None of the values below was calculated or measured; each is a machine-learned estimate of what the named method would yield. Some random noise has been added.

We consider a rhenium–scandium defect pair (Re_Ge–Sc_Si) in zinc-blende Si₀.₅Ge₀.₅ (F4̄3m, chemically ordered alloy), for which the ML-estimated HSE06 hybrid DFT Eb (positive means attraction) for neutral defects is 1.6 eV.
For a system consisting of the (H_Si–Co_Si) defect complex in diamond cubic Si (Fd-3m), the ML-estimated HSE06 hybrid DFT binding energy (positive if they attract) (between neutral defects) is about 1.79 eV.
Estimated trap binding energy (last interstitial only, all species neutral, positive if trapped) for one C atom in an interstitial position trapped by a vacant site bordered by two Al in substitutional positions in silicon (ML-estimated HSE06 hybrid DFT): 5.35 eV.
In this work, the interfacial segregation energy (energy at the preferred interface site, taking the semiconductor interior as zero) for an extra Li atom between lattice sites at the RhO2/SiGe(100) interface (remark: an idealized interface) at the ML-estimated r2SCAN meta-GGA level is -1.46 eV.
Note on the V_As-Ni_B associate in cubic BAs (No. 216): E_b for neutral defects (positive if bound) with ML-estimated HSE06 hybrid DFT is 3.2 eV.
Q: What is the ML-estimated r2SCAN meta-GGA segregation energy for an interface between Mg2La and Si(111) containing S on a host lattice site (remark: an idealized interface)? A: -3.22 eV.
Turning to Sn on Si's site next to vanadium on Si's site in α-quartz SiO2 (P3221), the ML-estimated HSE06 hybrid DFT binding energy (neutral defects, positive = bound) amounts to 0.61 eV.
Using ML-estimated r2SCAN+rVV10, we find that the impurity-modified work of separation for In(101) in contact with TaN-ended Ta2N(-12-11) (ε-Fe2N structure) across an interface containing H at 0.27 monolayer coverage (remark: this method has passed no lab check, and failed one on pairs that react) is about 1.8 J/m^2.
Next is a vacancy on the N sublattice paired with vanadium incorporated on the B sublattice in h-BN (P6_3/mmc, hexagonal), where ML-estimated HSE06 hybrid DFT puts the binding energy Eb (energy released on pairing) for neutral defects at about 3.7 eV.
